At the ML-DFT-r2SCAN level, W–Pd–Y–Si glass (35 at.% W, 28 at.% Pd, 23 at.% Y and 14 at.% Si) (remark: a learned potential made the glass) shows a density ρ of 10.62 g/cm³.
At the ML-r²SCAN+rVV10 level, TaGeNbOx glass (Ta:Ge:Nb = 62:28:10) (remark: a learned potential made the glass) shows a density ρ of 6.19 g/cm³.
At the ML-r²SCAN+rVV10 level, amorphous Zr45Hf31Al24 oxide (remark: a learned potential made the glass) shows a density ρ of 6.39 g/cm³.
At the ML-r²SCAN+rVV10 level, Hf–As–Se glass (19 at.% Hf, 6 at.% As and 75 at.% Se) (remark: a learned potential made the glass) shows a density ρ of 5.85 g/cm³.